Surrogate-model predictions

| crystal | symmetry | system | functional | remark | result |
|---|---|---|---|---|---|
| crystalline InGaZnO4, with Ga and Zn ordered in rows | - | one Ca atom in place of a host Zn atom in the first coordination shell of a single Li atom replacing Zn | ML-predicted HSE06 | shallow levels aren't counted | transition level above valence band (0/-1) 0.71 eV |
| zinc-blende SiGe | F-43m | H on Si's site next to vanadium (V, which isn't a vacancy) on Ge's site, an ordered alloy | estimated HSE06 | - | binding energy Eb for n-type limit, EF = Ec (isolated defects minus complex) 0.3 eV |
| 3C-SiC | - | Cl on Si's site next to N on C's site | ML-estimated HSE06 | - | charge-conserving binding energy for Cl_Si(+1) + N_C(+1) → Cl_Si–N_C(+2) 0.45 eV |
| BN | F-43m | Sn_B substitution next to interstitial nickel | ML-predicted HSE06 | shallow levels aren't counted | E(0/-1) − E_VBM 4.51 eV |
| α-quartz SiO2 | - | Li interstitial paired with a N interstitial | ML-predicted HSE06 | shallow levels aren't counted | transition level above valence band (+1/0) 2.41 eV |
| wurtzite ZnO | - | Ga_Zn-Re_Zn complex | surrogate HSE06 | - | equilibrium binding energy at the valence band's top -1.35 eV |
| polar orthorhombic HfO2 | - | interstitial Co atoms in the +2 charge state | ML-estimated r2SCAN | - | migration energy 2.71 eV |
| Y3Al5O12 | - | +1 state of Ru atom at an interstitial site, garnet | estimated HSE06 | - | kinetic barrier to long-range diffusion 0.95 eV |
| quartz-type GeO2 | - | nearest-neighbor pair of S on the O site and substitutional Hf on the Ge sublattice | surrogate HSE06 | shallow levels aren't counted | (+3/+2) level measured from the valence band maximum 0.73 eV |
| m-ZrO2 | - | nearest-neighbour pair of Ba on the Zr sublattice and Al on the Zr sublattice | ML-HSE06 | shallow levels aren't counted | -1/-3 thermodynamic level (from VBM) 2.25 eV |
| bixbyite In2O3 | - | nearest-neighbor pair of an oxygen interstitial and beryllium on the indium site | estimated HSE06 | shallow levels aren't counted | 0/-1 thermodynamic level (from VBM) 1.77 eV |
| diamond-cubic Ge | Fd-3m | Cl on Ge's site next to a vacancy of Ge | surrogate HSE06 | - | binding energy (positive if they attract) (Cl_Ge(+1) + v_Ge(-2) → Cl_Ge–v_Ge(-1)) 3.36 eV |
| 2H-WSe2 | P63/mmc | complex of Zr in place of one W atom and Zr at a W site | estimated HSE06 | - | E_B (neutral) 0.33 eV |
| wurtzite AlN | - | interstitial Be next to interstitial C | surrogate HSE06 | - | binding energy (positive if they attract) (Be_i(+2) + C_i(0) → Be_i–C_i(+2)) 1.22 eV |
| 3C-GaP | - | Cl on P's site next to Se on P's site | surrogate HSE06 | shallow levels aren't counted | transition level below conduction band (+3/+2) 1.22 eV |
| zinc-blende ZnSe | - | interstitially diffusing Br [-1] | ML-estimated r2SCAN | - | energy barrier for diffusion (excluding formation) 0.89 eV |